Surrogate-model predictions

- Au(001)/LaScO3(100): ML-estimated r2SCAN+rVV10 (remark: this method failed a lab check: a work of adhesion's change between two substrates) interface separation energy 1.07 J/m^2
- monoclinic ScTaO4(110) on tetragonal NiSi3P4(102): ML-estimated r2SCAN+rVV10 work of separation per unit area 0.96 J/m^2
- hexagonal Ta2GaC(0001) on hexagonal AlTi4N3(0001): ML-estimated r2SCAN+rVV10 work of separation per unit area 6.12 J/m^2
- P6/mmm ScB2(11-20) on I4/mmm Ba2ZrS4(001): ML-estimated r2SCAN+rVV10 (remark: this method failed a lab check: work of separation) work of separation per unit area 1.33 J/m^2
- Fm-3m GeTe(111) on Pm-3m BaZrO3(100): ML-estimated r2SCAN+rVV10 work of separation per unit area 0.74 J/m^2
- Im-3m Na(110) on Pm-3n Nb3Te(110): ML-estimated r2SCAN+rVV10 work of separation per unit area 1.1 J/m^2
- tetragonal Ta2Ni(101) on rhombohedral RbDyS2(10-14): ML-estimated r2SCAN+rVV10 (remark: this method failed a lab check: work of separation) work of separation per unit area 1.91 J/m^2
- hexagonal V2AlC(0001) on tetragonal Sr2Nb5O9(001): ML-estimated r2SCAN+rVV10 work of separation per unit area 2.29 J/m^2
- orthorhombic ZrSi(010) on orthorhombic ZrSi2(001): ML-estimated r2SCAN+rVV10 work of separation per unit area 2.53 J/m^2
- cubic LiCl(100) on tetragonal BaTiO3(100): ML-estimated r2SCAN+rVV10 work of separation per unit area 0.5 J/m^2
- Pm-3m ThRh3(110) on P63/mmc MoS2(0001): ML-estimated r2SCAN+rVV10 (remark: this method failed a lab check: work of separation) work of separation per unit area 1.68 J/m^2
- hexagonal La(0001) on cubic Ag(111): ML-estimated r2SCAN+rVV10 work of separation per unit area 2.06 J/m^2
- cubic Ta(110) on rhombohedral RbSmS2(0001): ML-estimated r2SCAN+rVV10 (remark: this method failed a lab check: work of separation) work of separation per unit area 0.29 J/m^2
- P-3m1 CaI2(0001) on P-3c1 Mg4Nb2O9(0001): ML-estimated r2SCAN+rVV10 work of separation per unit area 0.27 J/m^2
- hexagonal ZrB2(0001) on cubic TmAu(111): ML-estimated r2SCAN+rVV10 work of separation per unit area 3.49 J/m^2
- orthorhombic YGe3(021) on hexagonal Ti(0001): ML-estimated r2SCAN+rVV10 work of separation per unit area 3.35 J/m^2